Surrogate-model predictions

| Crystal | Functional | Remark | Work of separation [J/m^2] |
|---|---|---|---|
| V₆Si₅(110)/Cu(110) | estimated r2SCAN+rVV10 | - | 3.22 |
| Th(100)/WB(001) | estimated r2SCAN+rVV10 | - | 3.69 |
| WB₂(0001)/ZnGeO₃(0001) | estimated r2SCAN+rVV10 | this method failed a lab check: work of separation | 2.24 |
| R-3m KBiS2(10-14) on P21/c As2Se3(010) | estimated r2SCAN+rVV10 | - | 0.35 |
| CrSb(101̄0)/SnO(001) | estimated r2SCAN+rVV10 | this method failed a lab check: work of separation | 0.36 |
| K₂S(110)/LaSeF(0001) | estimated r2SCAN+rVV10 | - | 0.9 |
| Cr(110)/tetragonal GeO₂(100) | estimated r2SCAN+rVV10 | this method failed a lab check: work of separation | 3.67 |
| NbAs(103)/NbGa₃(112) | estimated r2SCAN+rVV10 | - | 2.15 |